To the reader: each result here is what a machine-learned model estimates the named functional would give, not a calculation or measurement. Some random noise has been added.

The ML-r2SCAN functional places the relaxed separation work for the interface between W(110) and Al2SiO5(001) (andalusite structure) containing Si impurities at 8.2e14 cm⁻² (remark: not checked against measurements) at 0.9 J/m2.
The impurity-modified work of separation that ML-r2SCAN assigns to Ag(111) in contact with Fe2P-type Pd2Si(10-11) across an interface containing Cl impurities at 7.0e14 cm⁻² (remark: not checked against measurements) is about 0.61 J/m².
In this work, the relaxed work of separation (cost per unit area of detaching the film, with the impurity on the more favourable face) for Pd(001) on Sr-ended orthorhombic perovskite-type SrSnO3(010) with Ti at 12.3 atoms per nm² between them (remark: not checked against measurements) at the ML-r2SCAN level is about 2.18 J/m2.
Evaluating the work of separation (relaxed separated slabs minus the joined interface, per unit area, with the impurity on its preferred side) for the Pb(111)/Nb-ended aluminium diboride-type NbB2(0001) junction incorporating 9.3e14 atoms/cm² of N (remark: not checked against measurements) with ML-r2SCAN gives 0.8 J/m².
We consider CuAu(101) bonded to NaF(001) (rock salt structure) with H at an areal density of 6.4 nm^-2 in between (remark: this method failed a lab check: a work of adhesion's change between two substrates), for which the ML-r2SCAN+rVV10 work of separation (relaxed separated slabs minus the joined interface, per unit area, with the impurity on its preferred side) is 0.39 J/m2.
